ML estimates for real and hypothetical materials (not first-principles results):

ML-DFT (r2SCAN) predicts that BaNb4Ag4 in I4/m has a ratio of absorption cross-section to particle volume for a small sphere suspended in water at wavelengths of 400 to 700 nm of 15 μm²/μm³.